ML estimates for possibly hypothetical materials (not simulated directly):

We ran ML-r²SCAN on GaCoAl intermetallic in Pm-3, no. 200 and found that its imaginary part of the interband dielectric function at 0.75 eV is 29.1. When PdAu4Zn3 intermetallic in I4/mmm, no. 139 is calculated with ML-r²SCAN, the binding energy per atom relative to free atoms (SOC included) is 3.12 eV/atom. We ran ML-r2SCAN shifted to the HSE06 gap on CsAl(SO4)2 in P-3 and found that its α_dir(589 nm) is 0.0 per μm. We ran ML-r²SCAN on the ruthenium germanide Ru3Ge in P21, no. 4 and found that its spin polarization ratio at the Fermi energy (absolute value) is 2.2 %.